Machine-learning estimates, not calculations

ML-predicted r2SCAN+rVV10 gives Imma Zn2SnO4(100) [spinel (110)] on F-43m TbNiSb(110) a work of separation (WoS) of 2.62 J m-2.
ML-predicted r2SCAN+rVV10 gives Imm2 Cu2SnTe3(101) on Cmcm Fe3Al2Si4(010) a work of separation (WoS) of 1.94 J m-2.
ML-predicted r2SCAN+rVV10 gives antifluorite Rh₂P(111)/tetragonal Ti₅Se₄(110) a work of separation (WoS) of 1.76 J m-2.
ML-predicted r2SCAN+rVV10 gives D03 Fe₃Al(111)/cubic BeSe(111)A (remark: this method failed a lab check: work of separation) a work of separation (WoS) of 1.79 J m-2.
ML-predicted r2SCAN+rVV10 predicts that α-Pt₂Si(100)/rock-salt KI(110) (remark: this method failed a lab check: work of separation) has a work of separation (WoS) of 0.59 J m-2.
ML-predicted r2SCAN+rVV10 gives Pmmn RuB2(100) on Pmmn CrSBr(001) (remark: this method failed a lab check: work of separation) a work of separation (WoS) of 0.44 J m-2.
ML-predicted r2SCAN+rVV10 gives hexagonal WSe₂(0001)/rhombohedral CaPtF₆(011̄2) a work of separation (WoS) of 0.21 J m-2.
ML-predicted r2SCAN+rVV10 gives tetragonal Mn₃Ga(001)/hexagonal Nb₂AlC(0001) a work of separation (WoS) of 4.32 J m-2.
ML-predicted r2SCAN+rVV10 predicts that Cmc21 MoP2(010) on I41/amd Sn(100) has a work of separation (WoS) of 1.14 J m-2.
ML-predicted r2SCAN+rVV10 predicts that I41/amd Sn(100) on Fm-3m PbS(100) (remark: this method failed a lab check: work of separation) has a work of separation (WoS) of 0.53 J m-2.
ML-predicted r2SCAN+rVV10 gives AgMg(110) on Ta-ended TaN(0001) (tungsten carbide structure) (remark: this method has passed no lab check, and failed one on pairs that react) an interfacial cleavage energy of 3.53 J m-2.
ML-predicted r2SCAN+rVV10 predicts that orthorhombic NiSi(111)/cubic LaS(100) has a work of separation (WoS) of 2.11 J m-2.
ML-predicted r2SCAN+rVV10 predicts that orthorhombic IrSi(011)/4H SiC(112̄0) (remark: this method failed a lab check: work of separation) has a work of separation (WoS) of 2.87 J m-2.
ML-predicted r2SCAN+rVV10 predicts that orthorhombic Al₄CO₄(110)/tetragonal MgF₂(100) has a work of separation (WoS) of 0.99 J m-2.
ML-predicted r2SCAN+rVV10 gives I-42d CuBSe2(110) on P-3m1 MgI2(0001) a work of separation (WoS) of 0.19 J m-2.
ML-predicted r2SCAN+rVV10 gives tetragonal W₂B(001)/tetragonal Cr₅B₃(001) a work of separation (WoS) of 7.76 J m-2.
ML-predicted r2SCAN+rVV10 predicts that C15 ZrW₂(100)/P-AuBr(001) (remark: this method failed a lab check: work of separation) has a work of separation (WoS) of 1.93 J m-2.
ML-predicted r2SCAN+rVV10 gives cubic YPt₃(100)/trigonal La₂O₃(0001) (remark: this method failed a lab check: work of separation) a work of separation (WoS) of 1.33 J m-2.
ML-predicted r2SCAN+rVV10 predicts that Fm-3m Ag(100) on Im-3m Nb(110) has a work of separation (WoS) of 2.82 J m-2.
ML-predicted r2SCAN+rVV10 gives orthorhombic ZrPtGe(001)/cubic CdSe(110) (remark: this method failed a lab check: work of separation) a work of separation (WoS) of 1.33 J m-2.
ML-predicted r2SCAN+rVV10 gives tetragonal Hf₂Si(001)/bcc Nb(110) a work of separation (WoS) of 3.92 J m-2.
ML-predicted r2SCAN+rVV10 gives hexagonal Hf(0001)/trigonal BaMg₂As₂(0001) (remark: this method failed a lab check: work of separation) a work of separation (WoS) of 1.55 J m-2.
ML-predicted r2SCAN+rVV10 predicts that cubic YZn(100)/tetragonal NbPd₃(001) has a work of separation (WoS) of 3.48 J m-2.
ML-predicted r2SCAN+rVV10 predicts that Fd-3m Pd13Te3(111) on R-3 MnTiO3(0001) (remark: this method failed a lab check: work of separation) has a work of separation (WoS) of 1.52 J m-2.
ML-predicted r2SCAN+rVV10 predicts that fcc Pd(110)/orthorhombic Pd₂B(110) has a work of separation (WoS) of 3.28 J m-2.
ML-predicted r2SCAN+rVV10 gives P63/mmc Cr2AlC(0001) on Pm-3m Ni3Si(111) a work of separation (WoS) of 5.19 J m-2.
ML-predicted r2SCAN+rVV10 predicts that tetragonal Ta₅Si₃(110)/rhombohedral RhF₃(011̄2) (remark: this method failed a lab check: work of separation) has a work of separation (WoS) of 3.51 J m-2.
ML-predicted r2SCAN+rVV10 predicts that the Ni(111)–B-terminated MgB₂(101̄4) (aluminium diboride type) interface (remark: this method has passed no lab check, and failed one on pairs that react) has an interfacial cleavage energy of 3.18 J m-2.
ML-predicted r2SCAN+rVV10 gives tetragonal ZrH₂(101)/hexagonal BaAg₅(101̄0) a work of separation (WoS) of 1.55 J m-2.
ML-predicted r2SCAN+rVV10 predicts that hexagonal LaGa₂(0001)/hexagonal PtSb(101̄0) has a work of separation (WoS) of 2.33 J m-2.
ML-predicted r2SCAN+rVV10 gives trigonal TiSe₂(0001)/tetragonal SnO₂(101) (remark: this method failed a lab check: work of separation) a work of separation (WoS) of 0.34 J m-2.
ML-predicted r2SCAN+rVV10 gives tetragonal Hf₅Te₄(110)/antifluorite Rh₂P(100) a work of separation (WoS) of 2.79 J m-2.